According to ML-r2SCAN, LuMg2IrO8 (space group Cmmm) (at 300 K) has a lattice contribution to thermal conductivity in the isotopically pure limit of 10.1 W/m·K.

According to ML-r2SCAN, cubic LaRh4Bi (space group F-43m) has an estimated energy gap of 0.00 eV.

At the ML-r2SCAN level, monoclinic Sc6GaP2Se3 (space group C2/m) shows an estimated energy gap of 0.00 eV.

According to ML-r2SCAN, monoclinic NaLiBeZnCuO4 (space group Cm) has an estimated energy gap of 1.03 eV.

According to ML-HSE06, rhombohedral C12H36I4O6S6Zn (space group R-3) has an estimated energy gap of 3.49 eV.

According to ML-r2SCAN, a (0001) slab of hexagonal Ca3CoN3 (space group P6_3/m) has a VBM depth below vacuum of 3.47 eV.

According to ML-r2SCAN, monoclinic SrMgTi5Ga4Pt (space group Pm) has a K_0 of 87 GPa.

At the ML-r2SCAN level, melt-quenched amorphous Al2O3-SnO2-ZnO (molar ratio 29.9:48.1:22.1) (remark: a learned potential made the glass) shows a total dielectric constant (electronic + ionic) of 11.9.

At the ML-r2SCAN level, LaPd5 on Ga2AsP(110) shows a γ_int of -0.09 J/m².

According to ML-HSE06, a (100) slab of monoclinic Lu2O2(CO3) (space group C2/c) (from the bulk band edges) has a VBM depth below vacuum of 7.24 eV.

At the ML-r2SCAN level, a crystalline Ni3Ir gate electrode on a-Al2O3, with 7 interfacial O atoms per nm² (remark: a learned potential made the glass; this method failed a lab check) shows an effective metal work function of 6.27 eV.

According to ML-r²SCAN+rVV10, orthorhombic NaAgTiS3 (space group Pnma) has a K_0 of 44.2 GPa.